Estimates from a network trained on simulations for known or invented materials:

ZrV$_3$Si$_8$ (space group Fddd, no. 70), migration of the silicon interstitial, path: the easiest
functional: ML-r2SCAN on a learned potential's paths
migration barrier: 0.5 eV

Lu$_6$Nb$_2$C$_7$ (space group Fm$\bar{3}$m, no. 225), migration of the carbon interstitial, path: the easiest
functional: ML-r2SCAN on a learned potential's paths
migration barrier: 1.0 eV

Ba$_2$YAlO$_5$ (space group P2$_1$/c, no. 14), barium diffusion via vacancies, ion charge: 3, path: the easiest
functional: ML-r2SCAN on a learned potential's paths
migration barrier: 1.8 eV

Sc2TaS6 (space group P-31m), S migration by the vacancy mechanism, path: the easiest
functional: ML-r2SCAN+rVV10 on a learned potential's paths
migration barrier: 1.0 eV

Mg2Ti3Ni2O10 (space group P43212), Mg migration by the interstitial mechanism, charge: 2, path: the easiest
functional: ML-r2SCAN on a learned potential's paths
migration barrier: 0.5 eV

Sr2CaPb6Br6O6 (space group Pmn21), O migration by the vacancy mechanism, charge: -2, path: the easiest
functional: ML-r2SCAN on a learned potential's paths
migration barrier: 0.6 eV

KTbCdTe3 (space group Cmcm), Cd migration by the vacancy mechanism, charge: 1, path: the easiest
functional: ML-r2SCAN on a learned potential's paths
migration barrier: 1.1 eV

Ba2NiWO6 (space group Fm-3m), O migration by the vacancy mechanism, charge: -2, path: the easiest
functional: ML-r2SCAN+U on a learned potential's paths
migration barrier: 1.5 eV

Tl2S3 (space group Cc), S migration by the vacancy mechanism, charge: -2, path: the easiest
functional: ML-r2SCAN+rVV10 on a learned potential's paths
migration barrier: 0.5 eV

RuBi4 (space group P4/nbm), Ru migration by the vacancy mechanism, path: the easiest
functional: ML-r2SCAN on a learned potential's paths
migration barrier: 2.0 eV

Ga$_3$Co (space group Fm$\bar{3}$m, no. 225), migration of the gallium interstitial, path: the easiest
functional: ML-r2SCAN on a learned potential's paths
migration barrier: 0.3 eV

zinc hexafluoroantimonate (ZnSb$_2$F$_{12}$) (space group P$\bar{1}$, no. 2), zinc diffusion via vacancies, ion charge: 2, path: the easiest
functional: ML-HSE06 on a learned potential's paths
migration barrier: 1.6 eV

BK2LiO8P2 (space group P21/c), V_K migration, ion charge: 4, path: the easiest
functional: ML-HSE06 on a learned potential's paths
migration barrier: 0.7 eV

Ba$_2$PtZrO$_6$ (space group P2$_1$/c, no. 14), barium diffusion via vacancies, ion charge: 2, path: the easiest
functional: ML-HSE06 on a learned potential's paths
migration barrier: 3.2 eV

TiSnP (space group Fddd, no. 70), tin diffusion via vacancies, path: the easiest
functional: ML-r2SCAN on a learned potential's paths
migration barrier: 0.5 eV

Mg$_3$Se$_2$O$_9$ (space group C2/c, no. 15), magnesium diffusion via vacancies, ion charge: 2, path: the easiest
functional: ML-r2SCAN on a learned potential's paths
migration barrier: 1.2 eV